Estimates, from a fitted model

Columns: ML-estimated total thermal conductivity [W/(m K)]; ML-estimated Vickers hardness [GPa]; ML-estimated volume per atom [Å^3]
CuSbSePt | 4.68 2.5 20
CsCu0.02Ag4.98S3 | 0.213 0.68 23
LiSbSeBr2 | 0.66 0.61 27
ZrS0.95O0.05Se | 4.96 2.3 24
ZnCrSiAs2P | 3.32 6.3 18.2
LiCoSb | 13.9 3.9 16.3
Ho0.001Mg1.62Mo0.379O4 | 3.45 5.7 11.7
Dy2Ba3Cu9O15 | 2.82 5.7 13.4
MgTe0.05Si0.95N2Yb0.02O0.03 | 15.0 16 11.2
SmGaO3 | 6.1 10 11.3
PrSbTe2CO2 | 1.18 2.2 24
Li2MoW2O10 | 2.60 4.8 11.4
Zr0.76Y0.24O1.926 | 2.26 12 12.0
RbBiO3 | 2.34 1.7 17.7
Ca4ErSc3O10 | 2.11 9 13.2
SiGeO4 | 8.1 10 12.8